These calculated values have been blurred a little, so none is exact

approximate HSE06 predicts that a complex of a cadmium-on-gallium substitution and a fluorine interstitial in GaN (remark: Cd_Ga–F_i(+1) can rearrange into a lower defect; Cd_Ga–F_i can rearrange into a lower defect; F_i can rearrange into a lower defect) has a binding energy for Cd_Ga⁰ + F_i⁺¹ → (Cd_Ga-F_i)⁺¹ (> 0 is attractive) of 0.46 eV.
approximate HSE06 predicts that interstitial H next to interstitial H in diamond-cubic Ge (Fd-3m) has a binding energy for neutral defects (> 0 is attractive) of 2.6 eV.
approximate HSE06 gives C on Si's site next to Zr on Si's site in alpha-quartz SiO2 (P3221) a binding energy for C_Si⁰ + Zr_Si⁻¹ → (C_Si-Zr_Si)⁻¹ (> 0 is attractive) of 1.89 eV.
approximate HSE06 predicts that a complex of a hafnium-on-aluminum substitution and an aluminum vacancy in AlN (remark: v_Al can rearrange into a lower defect) has a binding energy for neutral defects (> 0 is attractive) of 4.6 eV.
approximate HSE06 predicts that a complex of an aluminum-on-hafnium substitution and a nitrogen-on-oxygen substitution in monoclinic HfO2 (remark: Al_Hf–N_O(+4) has rearranged away from the named sites; the host may rearrange around Al_Hf(+1); the host may rearrange around N_O(+6); N_O(+6) may not be converged) has a binding energy for Fermi level at the host's own trapped hole's level (> 0 is attractive) of 2.26 eV.
approximate HSE06 gives a complex of a nitrogen-on-oxygen substitution and a sulfur-on-oxygen substitution in beta-Ga2O3 a binding energy for N_O⁺¹ + S_O⁰ → (N_O-S_O)⁺¹ (> 0 is attractive) of 1.69 eV.
approximate HSE06 gives Al on Zr's site next to a vacancy of O in HfZrO4 (Pc) (an ordered alloy) a binding energy for Al_Zr⁻¹ + V_O⁺¹ → (Al_Zr-V_O)⁰ (> 0 is attractive) of 0.83 eV.
approximate HSE06 predicts that a complex of a hydrogen interstitial and a hydrogen interstitial in β-Si3N4 has a binding energy for Fermi energy at the valence band edge (> 0 is attractive) of -0.97 eV.